Formula  Space group  Method  Vibrational free energy (298 K) [meV/atom]
orthorhombic FeVPt$_{2}$O$_{6}$  Cmmm, No. 65  ML-r²SCAN+U  47
orthorhombic lanthanum vanadate (LaVO$_{4}$)  Imma, No. 74  ML-r²SCAN+U  36
LaCa2H7  Pm  ML-r2SCAN meta-GGA  107
SrSnGeAs2S6  P1  ML-r²SCAN+rVV10  -24
trigonal ONb$_{2}$Se$_{4}$  P321, No. 150  ML-r2SCAN meta-GGA  -10
rhombohedral CaRh$_{6}$(SO$_{4}$)$_{4}$(OH)$_{12}$  R$\bar{3}$m, No. 166  ML-r²SCAN+rVV10  122
KFeO(CO3)  P21/c  ML-r2SCAN meta-GGA  57
ScIr4VS8  R3m  ML-r2SCAN meta-GGA  9
monoclinic In$_{2}$TaO$_{5}$  Cc, No. 9  ML-r2SCAN meta-GGA  26
CrHgCd2Se4  I-42m  ML-r²SCAN+rVV10  -56
PdBi3  Pnma  ML-r²SCAN+rVV10  -88
trigonal Mo$_{32}$OS$_{63}$  P3m1, No. 156  ML-r2SCAN meta-GGA  22
NiPb2F6  I-42d  ML-r2SCAN meta-GGA  -12
trigonal InGeAsSe  P3m1, No. 156  ML-r²SCAN+rVV10  -36
monoclinic Bi$_{2}$TiO$_{5}$  P2$_{1}$/c, No. 14  ML-r2SCAN meta-GGA  15
monoclinic LaSrO$_{4}$  C2/c, No. 15  ML-r2SCAN meta-GGA  10
monoclinic CuZrP$_{2}$S$_{6}$  P2$_{1}$/c, No. 14  ML-r²SCAN+rVV10  6
monoclinic Sc$_{4}$Te$_{16}$Pt$_{3}$Au  P2/m, No. 10  ML-r²SCAN+rVV10  -52
orthorhombic ZrTiZn$_{2}$PbO$_{7}$  Imm2, No. 44  ML-r2SCAN meta-GGA  24
BaAu2Ga2  I4/mmm  ML-r2SCAN meta-GGA  -70
orthorhombic ordered BaTe$_{0.75}$Se$_{0.25}$  Pmm2, No. 25  ML-r²SCAN+rVV10  -74
orthorhombic nickel germanate (Ni$_{2}$GeO$_{4}$)  Fddd, No. 70  ML-r²SCAN+rVV10  46
Rb6Mn2Tl3VF18  C2/m  ML-r²SCAN+U  -29
hexagonal Be$_{4}$AlHC$_{2}$O  P6$_{3}$mc, No. 186  ML-r2SCAN meta-GGA  113
orthorhombic potassium holmium double tungstate (KHoW$_{2}$O$_{8}$)  Pbcn, No. 60  ML-r2SCAN meta-GGA  34
rhombohedral Tl$_{3}$PS$_{3}$  R3m, No. 160  ML-r²SCAN+rVV10  -57
rhombohedral Li$_{3}$Y$_{2}$Br$_{9}$  R$\bar{3}$c, No. 167  ML-r²SCAN+rVV10  -49
tetragonal AcSr$_{2}$H$_{7}$  P4$_{1}$2$_{1}$2, No. 92  ML-r2SCAN meta-GGA  93
monoclinic YBiO$_{4}$  P2/c, No. 13  ML-r2SCAN meta-GGA  29
Rb2KCoF6  Immm  ML-r²SCAN+U  -16
cubic ordered CdTe$_{0.75}$Se$_{0.25}$  P$\bar{4}$3m, No. 215  ML-r²SCAN+rVV10  -65
Ag2MnSiSe4  Pmn21  ML-r2SCAN meta-GGA  -43